Properties predicted by machine learning (not first-principles results)

crystal, symmetry, theory, remark, result
YRh2C2, Fddd, ML-DFT-r2SCAN, -, bulk modulus K 198 GPa
In0.75Al0.1875Ga0.0625As–AlSb0.5625As0.4375 heterointerface on AlSb(001), -, ML-HSE06 + spin-orbit coupling, this method failed a lab check, conduction-band offset (AlAs0.4375Sb0.5625 minus In0.75Al0.1875Ga0.0625As) 0.87 eV
K4NaLiP18, No. 1, ML-HSEsol, -, low-frequency dielectric constant 8.7
Sr7Ca3HfMo2N12, No. 99, ML-DFT-r2SCAN, -, effective hole mass 1.43 mₑ
NaMgGaS3, No. 36, ML-r²SCAN+rVV10, -, bulk modulus K 46.4 GPa
R3c BiFeO3(11-20) on Ima2 Sr2In2O5(100), -, ML-r²SCAN+rVV10 with HSE06 band edges, -, valence-band offset (BiFeO3 minus Sr2In2O5) -1.00 eV
TlSc13Te7Se7(10-11) surface, No. 146, ML-DFT-r2SCAN, -, surface energy γ 0.65 J m-2
ScLi2Ru3, No. 123, ML-DFT-r2SCAN, -, plasma energy 6.11 eV
K2BiSbTe4, No. 166, ML-r²SCAN+rVV10, -, estimated E_g 1.08 eV
ZrV3Ni3RhO14, No. 15, ML-r²SCAN+U, -, shear modulus 56 GPa
Ni6ZnP, R-3m, ML-DFT-r2SCAN, -, formation enthalpy -0.23 eV per atom
Ho5Hf18Ge7Te17(11-21) surface, No. 173, ML-DFT-r2SCAN, -, workfunction 3.84 eV